Approximate values from a learned model for materials that may not exist.

Q: What does ML-r2SCAN+rVV10 give for BiNi2Te2 [R-3m]?
A: The modulus of elasticity in shear is 22.3 GPa.